| compound | symmetry | system | theory | remark | result |
|---|---|---|---|---|---|
| Y3Sc3SiIrS4 | No. 139 | - | ML-r2SCAN | - | bulk modulus 98 GPa |
| interface between TaW and a-Al2O3 | - | - | ML-r2SCAN | a learned potential made the glass; this method failed a lab check | effective work function 3.93 eV |
| Ba5Sc2Ru2Se13 | No. 63 | - | ML-r2SCAN | - | shear modulus 24.2 GPa |
| Lu2NiTiO6 | No. 148 | (0001) facet | ML-r2SCAN+U | - | ionization energy 5.54 eV |
| Ni7Zn56GeO64 | No. 8 | - | ML-HSE06 | - | predicted band gap 1.29 eV |
| Hf2MgZn5CoPd13 | No. 156 | - | ML-r2SCAN | - | plasma frequency 3.14 eV |
| RhPt | No. 194 | (10-11) facet | ML-r2SCAN | - | adsorption energy of CO by r2SCAN -2.21 eV |
| ScSi3 | No. 221 | (221) facet | ML-r2SCAN | - | work function 4.09 eV |
| Ni3Rh6AuSe12 | No. 194 | - | ML-r2SCAN | without LO-TO splitting | top optical phonon 276 cm-1 |
| NdPt2Ge2 | I4/mmm | - | ML-r2SCAN | - | energy of formation -0.93 eV/atom |
| melt-quenched amorphous Co–Al–B (65 at.% Co, 10 at.% Al and 25 at.% B) | - | - | ML-r2SCAN | a learned potential made the glass; the modulus is about 15% above a fully relaxed glass's | Young's modulus 190 GPa |
| AmTeP2Pt3O13 | No. 146 | - | ML-r2SCAN | - | mean electron mass 5.8 m_e |
| TcAgGa2 | No. 136 | (212) facet | ML-r2SCAN+rVV10 | - | surface energy 1.57 J/m2 |
| glassy TaTiTeOx (Ta:Ti:Te = 43:30:27) | - | - | ML-r2SCAN+rVV10 | a learned potential made the glass | formation energy -2.61 eV/atom |
| Ca2TiNb2Al5O16 | No. 2 | - | ML-r2SCAN | - | shear modulus 72 GPa |
| InAsSe4 | No. 82 | selenium-on-arsenic antisite defect | ML-r2SCAN+rVV10 with HSE06 band edges | further charges may be stable | transition level above valence band (+1/0) 0.85 eV |